Estimates, from a fitted model

# ML-estimated fundamental gap [electron volts]; ML-estimated static dielectric constant; ML-estimated Debye temperature θ_D [K]; ML-estimated volume per atom [Å^3]
Se₀.₈S₀.₂ 1.96, 9.7, 150, 26.7
RbTlSe2 1.66, 10.6, 140, 31.1
Lu2Te0.66S2.34 2.13, 14.2, 230, 25.7
Ga₁.₂₈B₀.₇₂O₃ 5.30, 9.9, 610, 9.52
B₀.₂₅Ga₀.₇₅N 3.99, 10.2, 710, 10.11
K₃RbNd₄Se₈ 2.89, 11.4, 220, 31.0
SnTeSe4 1.04, 41.9, 180, 27.1
Hg₃As₀.₉₆Sb₀.₀₄Se₄I 2.13, 21.3, 130, 28.5
Ge2Bi2O0.5Te4.5 0.38, 117, 170, 29.0
Si0.9Sn0.1 0.88, 12.8, 500, 21.2
Ga₀.₇₂In₀.₂₈As₀.₃₅P₀.₆₅ 1.88, 12.3, 350, 22.4
Bi1.9Gd0.1O3 3.09, 40.1, 240, 16.40
Cu2Sn0.8Si0.2S3 1.27, 12.4, 300, 19.65
Lu(CuSe)₃ 0.91, 16.2, 230, 19.30
Li₄.₁₃Ga₀.₈₇TeO₆ 4.73, 11.6, 570, 9.29
La₃AlZnO₇ 5.11, 18.4, 400, 14.39
Ho₂P₃H₃S₉ 3.07, 9.5, 230, 20.4
BaBi₀.₉Ga₀.₁Te₃ (P2₁2₁2₁) 0.34, 41.4, 160, 36.2
CsLiZnS1.84Te0.16 3.48, 8.9, 250, 24.1
Eu₂MnSi₁.₉Ge₀.₁S₆O 2.53, 9.3, 280, 22.4
In₀.₀₃P₀.₉₇ 1.11, 11.9, 320, 21.7
N₂H₈CuCl₃.₄I₀.₆ 2.61, 5.2, 240, 13.16
BaSm₂MgO₅ 4.86, 20.4, 400, 14.60
K2PdBr6 1.60, 8.4, 140, 30.1
Lu₁.₉₆Sc₀.₀₄O₃ 5.65, 11.8, 390, 14.05
BiOCl₀.₂₄F₀.₇₆ 3.55, 46.8, 220, 15.57
Pr₁₀Ni₂S₃O₁₄ 2.12, 20.3, 350, 15.55
Tb₂InTe₄Br 1.09, 19.1, 180, 30.6
Sn₃SbO₅F 2.61, 22.1, 260, 16.67
ZnAlAs₀.₀₄Sb₀.₉₆Se 1.76, 10.9, 280, 25.7
Ca₂AsH₇O₈ 5.47, 8.5, 430, 9.74
CsAuCl₄ 2.43, 5.1, 110, 31.0